Neural-network predictions for real and hypothetical materials (not simulated directly)

crystal; space group; theory; predicted band gap Eg [eV]
cubic H₆Li₂NaY; Fm3̄m, no. 225; ML-HSE06 hybrid DFT; 3.05
monoclinic AsBa₂NZn; P2₁/m, no. 11; ML-HSE06 hybrid DFT; 1.26
orthorhombic CaO₅Ti₂; P2₁2₁2₁, no. 19; ML-HSE06 hybrid DFT; 4.39
RbLiMnTe2; I-4m2; ML-HSE06 hybrid DFT; 2.75
tetragonal BiNaRb₂Se₄; I4̄2m, no. 121; ML-HSE06 hybrid DFT; 1.78
orthorhombic Mg₂NSb; Imma, no. 74; ML-HSE06 with spin-orbit coupling; 0.00
rhombohedral CdO₄Y₂; R3m, no. 160; ML-HSEsol; 3.86
cubic HfMg₄N₄; P4̄3m, no. 215; ML-HSE06 hybrid DFT; 2.97
monoclinic CsI₆K₂Rb₃; C2/m, no. 12; ML-HSE06 hybrid DFT; 4.89
orthorhombic Li₆O₁₂SiW₃Zn; Amm2, no. 38; ML-HSE06 hybrid DFT; 2.19
triclinic Al₃CuFrZr; P1, no. 1; ML-HSE06 hybrid DFT; 0.00
monoclinic C₁₅H₁₆Ge₃S; Pc, no. 7; ML-HSE06 hybrid DFT; 4.11
orthorhombic F₄MgPb; Cmc2₁, no. 36; ML-PBE0; 7.13
monoclinic NO₆Ta₃; Cc, no. 9; ML-DD-RSH-CAM with spin-orbit coupling; 4.03
triclinic As₂At₃Cl₁₁Ga₆P₁₂Sr₁₆; P1, no. 1; ML-HSE06 hybrid DFT; 1.61
NiCu2Au8; Fmm2; ML-HSE06 hybrid DFT; 0.00